Crystal, Symmetry, Functional, Effective mass (holes) [m_e]
Sm3CoGaS7, P63, ML-r2SCAN, 3.9
TbGeO₃Cl, "C2/m, #12", ML-r2SCAN, 4.3
Sr4Nd4Lu4Se3O14, P1, ML-r2SCAN, 1.90
CsCaNpCl₆, "P-31c, #163", ML-r2SCAN+rVV10, 48
HgTiBr₃, "P-1, #2", ML-r2SCAN+U+rVV10, 1.00
BaRhF₆, "R-3, #148", ML-r2SCAN, 15.4
AuTeO3, P-1, ML-r2SCAN+rVV10, 1.76
Np₂OF₈, "C2/m, #12", ML-r2SCAN, 18.7
Ra₂FeGeO₆, "P-1, #2", ML-r2SCAN, 4.0
Cs₃KW₂O₈, "P-3m1, #164", ML-r2SCAN, 10.6
Cu₂S, "R-3m, #166", ML-r2SCAN+rVV10, 0.86
MgAl₂SiSb₄, "I-4, #82", ML-r2SCAN+rVV10, 0.39
Cs5K3I8, R-3m, ML-r2SCAN+rVV10, 2.73
YNb3Se6, P63/mcm, ML-r2SCAN, 0.50
Li6CoCl8, Fm-3m, ML-r2SCAN+U, 2.66
SeS, "P1, #1", ML-r2SCAN+rVV10, 0.99
Sr₂Ca₉Pt₂O₁₄, "Pna2₁, #33", ML-r2SCAN, 7.9
K2SnCl6, Fm-3m, ML-r2SCAN+rVV10, 1.83
K₅Bi₄InSe₂S₈, "R-3m, #166", ML-r2SCAN+rVV10, 1.45
Ca2Mg(OH)6Br·2H2O, P-1, ML-r2SCAN+rVV10, 11.5
Cs₄RbK₃Cl₈, "R-3m, #166", ML-r2SCAN+rVV10, 4.2
BaVSe₄, "Pna2₁, #33", ML-r2SCAN, 3.05
BiTlS₃, "P2₁/m, #11", ML-r2SCAN+rVV10, 0.90
C₆H₁₀N₄O₆, "C2/c, #15", ML-r2SCAN+rVV10, 9.4